These calculated values have been blurred a little, so none is exact

Q: What does approximate HSE06 give for N on C's site next to O on C's site in C (Fd-3m)?
A: The pair binding energy for (N_{C}–O_{C})⁺¹ formed from N_{C}⁺¹ + O_{C}⁰ (> 0 is attractive) is 3.69 eV.

Task: estimate the approximate HSE06 result for the La_{Zr}–C_{O} center in ordered Hf₀.₅Zr₀.₅O₂ (Pc, #7) (ordered alloy phase) (remark: the host may rearrange around C_O–La_Zr(+3); the host may rearrange around C_O(+4)).
Answer: pair binding energy for E_F at midgap (> 0 is attractive) 0.98 eV

Task: estimate the approximate HSE06 result for N on O's site next to a vacancy of O in HfSiO4 (I41/amd).
Answer: pair binding energy for (N_{O}–V_{O})⁺² formed from N_{O}⁰ + V_{O}⁺² (> 0 is attractive) 0.64 eV

Q: What does approximate HSE06 give for Na diffusing interstitially in silicon dioxide (SiO₂) (P3₂21, #154) (α-quartz, +1 charge state)?
A: The energy barrier for migration along [0 0 1] is 0.71 eV.

Q: What does approximate HSE06 give for the Cuᵢ–Si_{Hf} center in baddeleyite-type hafnium dioxide?
A: The pair binding energy for (Si_{Hf}–Cuᵢ)⁺³ formed from Si_{Hf}⁺¹ + Cuᵢ⁺² (> 0 is attractive) is 1.15 eV.

Q: What does approximate HSE06 give for the Si_{C}–F_{C} center in 4H-carborundum?
A: The pair binding energy for neutral pair from neutral constituents (> 0 is attractive) is 1.39 eV.

Q: What does approximate HSE06 give for the Hᵢ–Fᵢ center in hexagonal gallium(III) nitride (remark: F_i–H_i can rearrange into a lower defect; F_i can rearrange into a lower defect)?
A: The pair binding energy for E_F at midgap (> 0 is attractive) is 1.3 eV.

Task: estimate the approximate HSE06 result for N on O's site next to N on O's site in monoclinic ZrO2 (P21/c).
Answer: trap level E_t − E_v (+4/+3) 1.46 eV